Estimated by a model fitted to DFT

estimated r2SCAN+rVV10 predicts that the LaCu2(0001)/InAs(110) interface (remark: this method failed a lab check: work of separation) has an ideal work of separation (W_sep) of 1.58 J/m2.
estimated r2SCAN+rVV10 predicts that P6/mmm ScB2(0001) on Fm-3m ScB12(111) has an ideal work of separation (W_sep) of 7.53 J/m2.
estimated r2SCAN+rVV10 gives I-43d Y2C3(110) on F-43m CuI(110) (remark: this method failed a lab check: work of separation) an ideal work of separation (W_sep) of 1.61 J/m2.
estimated r2SCAN+rVV10 predicts that the In(001)/MnS(100) interface (remark: this method failed a lab check: work of separation) has an ideal work of separation (W_sep) of 0.57 J/m2.
estimated r2SCAN+rVV10 gives the IrO2(100)/TlInSe2(100) interface (remark: this method failed a lab check: work of separation) an ideal work of separation (W_sep) of 1.15 J/m2.
estimated r2SCAN+rVV10 predicts that the TiS3(10-1)/BaZrO3(110) interface has an ideal work of separation (W_sep) of 0.68 J/m2.
estimated r2SCAN+rVV10 predicts that the tetragonal YSi2(103)/TiAl(101) interface has an ideal work of separation (W_sep) of 2.44 J/m2.
estimated r2SCAN+rVV10 gives the Tc(10-11)/Na(100) interface an ideal work of separation (W_sep) of 1.39 J/m2.
estimated r2SCAN+rVV10 gives the YH2(110)/PdTe(10-10) interface an ideal work of separation (W_sep) of 1.78 J/m2.
estimated r2SCAN+rVV10 predicts that Cr(110) on top of MoO3(100) (remark: this method failed a lab check: a work of adhesion's change between two substrates) has a separation work of 2.35 J/m2.
estimated r2SCAN+rVV10 predicts that the HfTe2(0001)/Nb6C5(021) interface has an ideal work of separation (W_sep) of 1.14 J/m2.
estimated r2SCAN+rVV10 gives Li(110) on Ca-ended CaZrO3(010) (orthorhombic perovskite structure) (remark: this method failed a lab check: a work of adhesion's change between two substrates) a separation work of 0.99 J/m2.
estimated r2SCAN+rVV10 gives the ZrSe3(001)/BeSe(100) interface an ideal work of separation (W_sep) of 0.29 J/m2.
estimated r2SCAN+rVV10 gives Pm-3m YAg(100) on Cmcm ZrSi2(001) an ideal work of separation (W_sep) of 2.78 J/m2.
estimated r2SCAN+rVV10 predicts that the HgPo(100)/Ni3S2(10-11) interface has an ideal work of separation (W_sep) of 1.14 J/m2.
estimated r2SCAN+rVV10 predicts that TiAl(101) on top of TiAl-terminated Ti3AlC(001) (remark: this method has passed no lab check, and failed one on pairs that react) has a separation work of 3.11 J/m2.
estimated r2SCAN+rVV10 predicts that the tetragonal GeO2(101)/BeO(10-10) interface has an ideal work of separation (W_sep) of 1.7 J/m2.
estimated r2SCAN+rVV10 predicts that the PdCoO2(01-15)/Ti2O(01-11) interface has an ideal work of separation (W_sep) of 4.11 J/m2.
estimated r2SCAN+rVV10 gives Fm-3m KCl(100) on R-3m KErTe2(10-11) an ideal work of separation (W_sep) of 0.23 J/m2.
estimated r2SCAN+rVV10 predicts that the NdS(100)/MoSi2(110) interface has an ideal work of separation (W_sep) of 1.76 J/m2.
estimated r2SCAN+rVV10 predicts that the LaPb3(100)/IrO2(110) interface has an ideal work of separation (W_sep) of 3.2 J/m2.
estimated r2SCAN+rVV10 gives Fm-3m CaF2(110) on Immm Sr2PdO3(001) an ideal work of separation (W_sep) of 1.36 J/m2.
estimated r2SCAN+rVV10 predicts that the Fe4N(100)/Ti6O(0001) interface has an ideal work of separation (W_sep) of 4.73 J/m2.
estimated r2SCAN+rVV10 gives the Mo3Ge(100)/AgCl(100) interface (remark: this method failed a lab check: work of separation) an ideal work of separation (W_sep) of 1.99 J/m2.